Approximate values from a learned model for known or invented materials (not simulated directly)

formula & symmetry & case & functional & remark & result \\
\hline
a-Si$_{0.8}$Al$_{0.12}$Ti$_{0.08}$O$_{1.94}$ & - & - & an ML model of a learned potential & - & density 2.24 g/cm³ \\
RbF·H2O & Pmma, no. 51 & - & ML-hybrid DFT (HSE06) & - & predicted band gap 7.39 eV \\
NiCo2Si & Imm2, no. 44 & (010) surface plane & ML-DFT (r2SCAN) & - & work function 4.82 eV \\
Pb(111) on YTaO4(010) (M′-fergusonite structure) & - & - & ML-r²SCAN+rVV10 with HSE06 band edges & - & electron barrier 1.04 eV \\
TiMnSe5 & P2_1/m, no. 11 & (11-3) surface plane & ML-r²SCAN+rVV10 & - & surface energy 0.31 J/m² \\
HfB2 contact on AlN (000-1) & - & - & ML-r²SCAN with HSE06 band edges & this method failed a lab check & electron barrier 0.75 eV \\
SnCaSe2 & I4_1/amd, no. 141 & (301) surface plane & ML-r²SCAN+rVV10 & - & ionization potential 4.16 eV \\
Bi4In3GdSrO13 & P2/m, no. 10 & T = 300 K & ML-DFT (r2SCAN) & - & isotopically pure lattice thermal conductivity 2.46 W/(m K) \\